Estimates for ideal, clean interfaces

With surrogate r2SCAN+rVV10, we obtain for a RhSi(100) [P2₁3]/LaBi(100) [Fm3̄m] junction a work of separation of 1.97 J/m².
With surrogate r2SCAN+rVV10, we obtain for a Nb₃Sn(110) [Pm3̄n]/Ir₃Si(110) [I4/mcm] junction a work of separation of 6.39 J/m².
With surrogate r2SCAN+rVV10, we obtain for a Ta₂N(112̄1̄) [P3̄1m]/NbRu(110) [P4/mmm] junction a work of separation of 4.46 J/m².
Calculations on a PtGe(001) [Pnma]/IrGe(011) [Pnma] junction with surrogate r2SCAN+rVV10 yield a work of separation of 3.11 J/m².
With surrogate r2SCAN+rVV10, we obtain for a Ti₃AlN(110) [Pm3̄m]/ZrS₃(001) [P2₁/m] junction (remark: this method failed a lab check: work of separation) a work of separation of 3.99 J/m².
Calculations on Pm-3n V3Sb(110) on Fm-3m Au(111) with surrogate r2SCAN+rVV10 yield a work of separation of 4.14 J/m².
With surrogate r2SCAN+rVV10, we obtain for a TmTl(110) [Pm3̄m]/C(0001) [P6₃/mmc] junction a work of separation of 0.86 J/m².
Calculations on a WSi₂(001) [I4/mmm]/ScB₁₂(110) [Fm3̄m] junction with surrogate r2SCAN+rVV10 yield a work of separation of 3.3 J/m².
With surrogate r2SCAN+rVV10, we obtain for a TiRu(110) [Pm3̄m]/HfSi(001) [Pnma] junction a work of separation of 3.6 J/m².
Calculations on a WC(101̄0) [P6̄m2]/CaAg(111) [Cmcm] junction with surrogate r2SCAN+rVV10 yield a work of separation of 2.53 J/m².
With surrogate r2SCAN+rVV10, we obtain for a BaAg₅(0001) [P6/mmm]/YAg(111) [Pm3̄m] junction a work of separation of 2.27 J/m².
Calculations on an AgCd₂GaS₄(100) [Pmn2₁]/NaHoS₂(0001) [R3̄m] junction with surrogate r2SCAN+rVV10 yield a work of separation of 0.51 J/m².